Output of a DFT surrogate for real and hypothetical materials.

We ran ML-r²SCAN+rVV10 with HSE06 band edges on the wurtzite-structured zinc oxide (11−20)–Pt3Sn(111) interface and found that its n-type Schottky barrier is 0.44 eV.
When the thortveitite-structured yttrium disilicate (110)–titanium nitride (001) interface is calculated with ML-r²SCAN+rVV10 with HSE06 band edges, the n-type Schottky barrier is 1.72 eV.
When Ga(010) on Li3PO4(010) (lithiophosphate structure) is calculated with ML-r²SCAN+rVV10 with HSE06 band edges, the n-type Schottky barrier is 4.71 eV.
We ran ML-r²SCAN+rVV10 with HSE06 band edges on the rhombohedral oxyfluoride-structured yttrium oxyfluoride (0001)–iron(110) interface and found that its n-type Schottky barrier is 2.73 eV.
When the matlockite-structured bismuth oxychloride (001)–cadmium(0001) interface is calculated with ML-r²SCAN+rVV10 with HSE06 band edges, the n-type Schottky barrier is -0.17 eV.
When the B-type pentoxide-structured tantalum pentoxide (110)–ruthenium aluminide (110) interface is calculated with ML-r²SCAN+rVV10 with HSE06 band edges, the n-type Schottky barrier is 1.63 eV.
When the germanium dioxide (110) (rutile type)–vanadium(110) interface is calculated with ML-r²SCAN+rVV10 with HSE06 band edges, the n-type Schottky barrier is 0.45 eV.
When the fluorite-structured cadmium fluoride (111)–rhodium(111) interface is calculated with ML-r²SCAN+rVV10 with HSE06 band edges, the n-type Schottky barrier is 0.84 eV.
We ran ML-r²SCAN+rVV10 with HSE06 band edges on the matlockite-structured lanthanum oxybromide (001)–osmium(0001) interface and found that its n-type Schottky barrier is 1.73 eV.
When Sb(0001) on SnO2(110) (rutile structure) is calculated with ML-r²SCAN+rVV10 with HSE06 band edges, the n-type Schottky barrier is -0.49 eV.
When the lithium niobate-structured lithium niobate (11−20)–iron(110) interface is calculated with ML-r²SCAN+rVV10 with HSE06 band edges, the n-type Schottky barrier is 0.94 eV.
We ran ML-r²SCAN+rVV10 with HSE06 band edges on the matlockite-structured lanthanum oxybromide (001)–cobalt(0001) interface and found that its n-type Schottky barrier is 1.42 eV.